Surrogate-model predictions

* Mn5Ge3(10-10) [P6_3/mcm]/Cu2SiS3(010) [Cc] stack: estimated r²SCAN+rVV10 (remark: this method failed a lab check: work of separation) work of separation 1.25 J/m²
* PtTe(0001) [R-3m]/Ti2O(10-10) [P-3m1] stack: estimated r²SCAN+rVV10 work of separation 2.51 J/m²
* Hf3Ge2(110) [P4/mbm]/LaCuO2(11-20) [R-3m] stack: estimated r²SCAN+rVV10 (remark: this method failed a lab check: work of separation) work of separation 1.76 J/m²
* TbZn(100) [Pm-3m]/Fe(110) [Im-3m] stack: estimated r²SCAN+rVV10 work of separation 3.65 J/m²